Predictions of a model fitted to DFT for possibly hypothetical materials

[ML-HSE06 hybrid DFT] Rb2ThSe3 (C2/m): estimated VBM–CBM gap = 3.43 eV
[ML-HSE06 hybrid DFT] Cs3LaPu2Te6 (C2/m): estimated VBM–CBM gap = 1.89 eV
[ML-GW (G0W0@r2SCAN)] Sr4Ti5Pt4O22 (P2_1/m): estimated VBM–CBM gap = 3.07 eV
[ML-HSE06 hybrid DFT] HgH30C31Br3N14 (P21/c): estimated VBM–CBM gap = 1.58 eV
[ML-HSE06 hybrid DFT] Ca2Y2CuTe3 (P1): estimated VBM–CBM gap = 0.00 eV
[ML-HSE06 hybrid DFT] Hf8O15 (P1): estimated VBM–CBM gap = 2.26 eV
[ML-HSE06 hybrid DFT] ScHf2ZrN4 (P2/m): estimated VBM–CBM gap = 0.00 eV
[ML-HSE06 hybrid DFT] Te6IClO11 (Cm): estimated VBM–CBM gap = 3.30 eV
[ML-HSE06 hybrid DFT] Na4Al3Ge3O12Cl (P-43n): estimated VBM–CBM gap = 5.89 eV
[ML-HSE06 hybrid DFT] MgCdSi2As4 (I-4): estimated VBM–CBM gap = 1.85 eV
[ML-HSE06 hybrid DFT] Hf2PtSi2 (P4/mbm): estimated VBM–CBM gap = 0.00 eV
[ML-HSE06 hybrid DFT] BaLa2NiO5 (P1): estimated VBM–CBM gap = 3.79 eV
[ML-HSE06 hybrid DFT] YbMg2MoH8 (P-3m1): estimated VBM–CBM gap = 1.29 eV
[ML-HSE06 hybrid DFT] lanthanum silver oxysulfide (P4bm): estimated VBM–CBM gap = 2.46 eV
[ML-HSE06 hybrid DFT] Mg5Ga4Co2Ni8Rh (Cmm2): estimated VBM–CBM gap = 0.00 eV
[ML-HSE06 hybrid DFT] TiTa6W5 (Amm2): estimated VBM–CBM gap = 0.00 eV
[ML-HSE06 hybrid DFT] Sc4ZnTe3 (I4/mmm): estimated VBM–CBM gap = 0.00 eV
[ML-HSE06 hybrid DFT] CrFe2Tc6O24 (C2/m): estimated VBM–CBM gap = 0.14 eV
[ML-HSE06 hybrid DFT] SiBCP (R3m): estimated VBM–CBM gap = 1.50 eV
[ML-HSE06 hybrid DFT] C5H8BrAuCl2NO2 (P2_1/m): estimated VBM–CBM gap = 2.25 eV
[ML-HSE06 hybrid DFT] Cs8Zr4Ti12O35Te (P1): estimated VBM–CBM gap = 3.20 eV
[ML-HSE06 hybrid DFT] Ba2Pb (P4_2/mnm): estimated VBM–CBM gap = 0.06 eV
[ML-HSE06 hybrid DFT] C24H16Cl4Hg2N6 (P-1): estimated VBM–CBM gap = 2.83 eV
[ML-HSE06 hybrid DFT] Mg5O3 (P-3m1): estimated VBM–CBM gap = 0.00 eV
[ML-HSE06 hybrid DFT] Cs3Bi5O9 (P31m): estimated VBM–CBM gap = 3.14 eV
[ML-HSE06 hybrid DFT] Mg4Al5In5F38 (P-1): estimated VBM–CBM gap = 7.26 eV
[ML-HSE06 hybrid DFT] K5AlSe4 (Cmc21): estimated VBM–CBM gap = 2.95 eV
[ML-HSE06 hybrid DFT] Y2Al2GaBiO9 (P-1): estimated VBM–CBM gap = 4.85 eV
[ML-DD-RSH-CAM with spin-orbit coupling] CaBi2Te4 (I-42d): estimated VBM–CBM gap = 0.71 eV
[ML-HSE06 hybrid DFT] Cs2K2TeO5 (P4_2/mnm): estimated VBM–CBM gap = 3.65 eV
[ML-HSEsol] Zn8Si8Sb15P (C2): estimated VBM–CBM gap = 1.08 eV
[ML-HSE06 with spin-orbit coupling] MgCdTeS (P3m1): estimated VBM–CBM gap = 1.53 eV